Estimates, from a fitted model

For each compound: ML-estimated E_g [eV]; ML-estimated shear modulus [gigapascals]; ML-estimated volume per atom [Å³]; ML-estimated bulk modulus [GPa]
Dy2Tl3InSe6: 1.48, 20.2, 28.3, 35
YbZn$_{0.04}$Mn$_{0.96}$O$_3$: 1.49, 70, 11.38, 170
Fe$_3$SbSe$_3$: 0.63, 25.9, 18.59, 45
Sn$_2$Ba$_3$Cl$_{10}$: 4.21, 12.5, 29.1, 29
NaGaTeO: 2.34, 15.4, 21.8, 38
Cs$_2$SiCl$_6$: 5.59, 5.1, 30.2, 11
TlCl$_{2.88}$Br$_{0.12}$: 3.11, 5.9, 29.2, 13
Au$_7$Li$_2$As$_4$I$_6$: 1.41, 11.9, 26.9, 32